Task: estimate the ML-r²SCAN result for Ca8Mg2Mn (C2/m).
Answer: reflectance (450 nm) 56.1 %

Q: What does ML-r²SCAN give for Sc2LaTe9 (#166)?
A: The reflectance (450 nm) is 40.4 %.

Task: estimate the ML-r²SCAN+rVV10 result for Y14Sb5AsSe2 (#156).
Answer: reflectance (450 nm) 32.9 %

Task: estimate the ML-r²SCAN result for Co3CaSi2 (#191).
Answer: reflectance (450 nm) 42.6 %

Q: What does ML-r²SCAN give for FeAgCuSr2 (#123)?
A: The reflectance (450 nm) is 51.3 %.

Q: What does ML-r²SCAN give for PtNiGa3 (P21/m)?
A: The reflectance (450 nm) is 52.2 %.

Q: What does ML-r²SCAN give for Ga4Co4Mg3 (#71)?
A: The reflectance (450 nm) is 54.6 %.

Task: estimate the ML-r²SCAN result for Mo6Ga5 (#71).
Answer: reflectance (450 nm) 53.2 %

Task: estimate the ML-r²SCAN result for Zn4Ru2Ta3 (#12).
Answer: reflectance (450 nm) 53.2 %

Task: estimate the ML-r²SCAN+rVV10 result for Bi6YLa4Ac3Sb5 (#44).
Answer: reflectance (450 nm) 44.6 %

Task: estimate the ML-r²SCAN result for Cr2LaB5 (#71).
Answer: reflectance (450 nm) 46.4 %

Task: estimate the ML-r²SCAN result for Ni6O2C (#123).
Answer: reflectance (450 nm) 47.0 %

Q: What does ML-r²SCAN give for Ba2Ir3Si5 (Ibam)?
A: The reflectance (450 nm) is 39.0 %.

Q: What does ML-r²SCAN give for SrY2Al3 (P4/mmm)?
A: The reflectance (450 nm) is 59.1 %.

Task: estimate the ML-r²SCAN result for AuTh3 (#223).
Answer: reflectance (450 nm) 72.8 %

Q: What does ML-r²SCAN give for CuAu12Pt3 (#123)?
A: The reflectance (450 nm) is 52.5 %.

Task: estimate the ML-r²SCAN+rVV10 result for Ta3BaSe6 (#193).
Answer: reflectance (450 nm) 33.9 %

Task: estimate the ML-r²SCAN result for BiLi6Y12 (#204).
Answer: reflectance (450 nm) 52.0 %

Q: What does ML-r²SCAN give for MgCoZn2 (P4/mmm)?
A: The reflectance (450 nm) is 59.0 %.

Task: estimate the ML-r²SCAN result for ErCo2V2 (I4/mmm).
Answer: reflectance (450 nm) 54.5 %

Task: estimate the ML-r²SCAN result for Cu7Hf2 (#166).
Answer: reflectance (450 nm) 51.9 %

Task: estimate the ML-r²SCAN result for BaSnAsN (P4mm).
Answer: reflectance (450 nm) 32.6 %

Q: What does ML-r²SCAN give for GaPtMg5 (#123)?
A: The reflectance (450 nm) is 67.5 %.

Task: estimate the ML-r²SCAN result for PdGe6Al (#123).
Answer: reflectance (450 nm) 59.1 %

Q: What does ML-r²SCAN give for LaY3Ta4Si2Ge2 (Amm2)?
A: The reflectance (450 nm) is 47.0 %.

Task: estimate the ML-r²SCAN result for Rh5IrTa6 (#71).
Answer: reflectance (450 nm) 58.4 %

Q: What does ML-r²SCAN give for ZnPdCe (#189)?
A: The reflectance (450 nm) is 45.7 %.

Task: estimate the ML-r²SCAN result for WNi3Cu2 (Ibam).
Answer: reflectance (450 nm) 60.6 %

Task: estimate the ML-r²SCAN result for BiIn2 (#176).
Answer: reflectance (450 nm) 80.2 %

Q: What does ML-r²SCAN give for Au14Ag15Re9In4Ca6 (#12)?
A: The reflectance (450 nm) is 53.7 %.

Task: estimate the ML-r²SCAN+rVV10 result for Ga2SnSb3 (P21/m).
Answer: reflectance (450 nm) 55.5 %

Task: estimate the ML-r²SCAN result for Hf2Fe7Te3Pt7 (P-6m2).
Answer: reflectance (450 nm) 50.4 %